Surrogate-model predictions

| compound | theory | remark | work of separation [J/m²] |
|---|---|---|---|
| P42/mnm RuO2(100) on Fm-3m NdTe(100) | estimated r²SCAN+rVV10 | - | 2.5 |
| CaBr2(010) on Sr2PdO3(001) | estimated r²SCAN+rVV10 | - | 0.26 |
| La(001) on Si-ended RuSi(111) (caesium chloride structure) | estimated r²SCAN+rVV10 | this method has passed no lab check, and failed one on pairs that react | 3.47 |
| AlP(110) on CuScO2(11-20) | estimated r²SCAN+rVV10 | - | 1.31 |